ML-r2SCAN predicts that tetragonal Sn6InMg (P4/mmm, tetragonal) has an absorption of a small sphere in water (400 to 700 nm) of 4.22 μm²/μm³.